Estimated by a model fitted to DFT

| formula | functional | remark | result |
|---|---|---|---|
| P4132 Nb3Al2C(100) on Pm-3m ScAl3(111) | ML-estimated r2SCAN+rVV10 | - | work of separation per unit area 3.2 J m⁻² |
| P21/m Ir4Si5(001) on Im-3m Na(100) | ML-estimated r2SCAN+rVV10 | - | work of separation per unit area 1.5 J m⁻² |
| hexagonal Ta2AlC(0001) on rhombohedral RbLaSe2(11-20) | ML-estimated r2SCAN+rVV10 | this method failed a lab check: work of separation | work of separation per unit area 1.5 J m⁻² |
| tetragonal SrMoO4(001) on cubic Cu3NbSe4(100) | ML-estimated r2SCAN+rVV10 | - | work of separation per unit area 0.6 J m⁻² |
| C2/m TiO(20-1) on F-43m ZnTe(100) | ML-estimated r2SCAN+rVV10 | this method failed a lab check: work of separation | work of separation per unit area 1.3 J m⁻² |
| hexagonal Al5C3N(0001) on trigonal BaMg2P2(0001) | ML-estimated r2SCAN+rVV10 | - | work of separation per unit area 0.7 J m⁻² |
| SnSe(010) (Cmcm) on cubic SrTiO3(100) | ML-estimated r2SCAN+rVV10 | - | work of separation per unit area 0.5 J m⁻² |
| hexagonal MgB2(10-11) on orthorhombic RuSb2(010) | ML-estimated r2SCAN+rVV10 | this method failed a lab check: work of separation | work of separation per unit area 1.6 J m⁻² |
| cubic Cu(110) on cubic ZnS(111)A | ML-estimated r2SCAN+rVV10 | this method failed a lab check: work of separation | work of separation per unit area 1.4 J m⁻² |
| tetragonal ZrSiO4(110) on tetragonal MgF2(100) | ML-estimated r2SCAN+rVV10 | - | work of separation per unit area 2 J m⁻² |
| Pm-3m YAg(111) on F-43m TbNiSb(110) | ML-estimated r2SCAN+rVV10 | this method failed a lab check: work of separation | work of separation per unit area 2.2 J m⁻² |
| tetragonal PdS(101) on tetragonal ZrSiO4(100) | ML-estimated r2SCAN+rVV10 | - | work of separation per unit area 0.5 J m⁻² |
| Im-3m Li(100) on P42/n Zr3Si(100) | ML-estimated r2SCAN+rVV10 | - | work of separation per unit area 1.8 J m⁻² |
| TiO2(110) (rutile structure)/Hf(0001) interface | ML-estimated r2SCAN+rVV10 | this method failed a lab check: a work of adhesion's change between two substrates | interface separation energy 3.2 J m⁻² |
| Y(0001) on Ni2B(101) (CuAl2 structure) | ML-estimated r2SCAN+rVV10 | this method has passed no lab check, and failed one on pairs that react | interface separation energy 4.2 J m⁻² |
| orthorhombic YSi(010) on rhombohedral PtTe(0001) | ML-estimated r2SCAN+rVV10 | - | work of separation per unit area 1.5 J m⁻² |
| tetragonal Ta2Ni(110) on hexagonal MoS2(0001) | ML-estimated r2SCAN+rVV10 | this method failed a lab check: work of separation | work of separation per unit area 2 J m⁻² |
| Nb-terminated Nb2AlC(0001) (211 MAX structure)/TiAl(101) interface | ML-estimated r2SCAN+rVV10 | this method has passed no lab check, and failed one on pairs that react | interface separation energy 4.4 J m⁻² |
| cubic TaN(100) on trigonal PtS2(0001) | ML-estimated r2SCAN+rVV10 | this method failed a lab check: work of separation | work of separation per unit area 1.6 J m⁻² |
| tetragonal WB(001) on orthorhombic NiSi(111) | ML-estimated r2SCAN+rVV10 | - | work of separation per unit area 3.6 J m⁻² |
| I41/amd BaCu2O2(100) on P-3m1 Ba3MgNb2O9(0001) | ML-estimated r2SCAN+rVV10 | - | work of separation per unit area 1.6 J m⁻² |
| cubic Pt(100) on rhombohedral Bi2Te2Se(0001) | ML-estimated r2SCAN+rVV10 | this method failed a lab check: work of separation | work of separation per unit area 1.6 J m⁻² |
| VC(110) (rock salt structure)/Sc(0001) interface | ML-estimated r2SCAN+rVV10 | this method has passed no lab check, and failed one on pairs that react | interface separation energy 5.3 J m⁻² |
| tetragonal Pt2Si(100) on tetragonal AgAlS2(101) | ML-estimated r2SCAN+rVV10 | this method failed a lab check: work of separation | work of separation per unit area 1.3 J m⁻² |